# Properties predicted by machine learning for possibly hypothetical materials

ML-DFT (r2SCAN) gives Au2Pb on Si(001) an interfacial energy γ of 0.45 J/m^2.

ML-hybrid DFT (HSE06) gives Al2PNO5F6 (space group I41md) an estimated band gap of 4.20 eV.

ML-r2SCAN+rVV10 predicts that CsCeZnS3 (space group Cmcm) has an estimated band gap of 0.88 eV.

ML-r2SCAN with HSE06's shift predicts that a-Sb59Ta41 (remark: a learned potential made the glass; this method failed a lab check) has an estimated Eg (Tauc) of 1.74 eV.